Machine-learning estimates, not calculations

Calculations on a Pd₂Ge(112̄1) (P6̄2m)/RuAl(100) (Pm3̄m) stack with ML-estimated r2SCAN+rVV10 yield a work of separation W_sep of 4.13 J m⁻².